# Output of a DFT surrogate for real and hypothetical materials (not simulated directly)

With ML-r²SCAN+U, we obtain for CaLa₄Mo₂S₁₂ [P1̄] a lowest energy among non-FM spin configurations, referenced to FM of -1 meV per magnetic atom.